At the ML-r2SCAN+rVV10 and r2SCAN level, barium strontium titanium selenide (BaSrTiSe4) (P21/m, monoclinic) shows a polaron binding energy for electrons of 66 meV.
At the ML-r2SCAN+rVV10 and r2SCAN level, Mg2Si2AsP3 (C2, monoclinic) shows a polaron binding energy for electrons of 15 meV.
At the ML-r2SCAN level, Ni2CdSiSe3S (Cm, monoclinic) shows a polaron binding energy for electrons of 14 meV.
At the ML-r2SCAN level, Ba2SrSb2O6 (I4/mmm, tetragonal) shows a polaron binding energy for electrons of 100 meV.
According to ML-r2SCAN, CaSnSeO6 (P312, trigonal) has a polaron binding energy for electrons of 136 meV.
At the ML-r2SCAN level, magnesium scandium lead oxide (Mg4Sc8PbO18) (C2/c, monoclinic) shows a polaron binding energy for electrons of 177 meV.
At the ML-r2SCAN level, BaGaSeN (Pmc21, orthorhombic) shows a polaron binding energy for electrons of 39 meV.
At the ML-r2SCAN level, rubidium calcium fluoride (Rb4Ca3F10) (I4/mmm, tetragonal) shows a polaron binding energy for electrons of 211 meV.
At the ML-r2SCAN level, TiGeO4 (Cmmm, orthorhombic) shows a polaron binding energy for electrons of 159 meV.
At the ML-r2SCAN level, holmium hydride oxide (F-43m, cubic) shows a polaron binding energy for electrons of 155 meV.
At the ML-r2SCAN level, scandium phosphide (ScP5) (P21/m, monoclinic) shows a polaron binding energy for electrons of 4 meV.
At the ML-r2SCAN level, strontium magnesium arsenide (SrMg2As12) (P21/m, monoclinic) shows a polaron binding energy for electrons of 10 meV.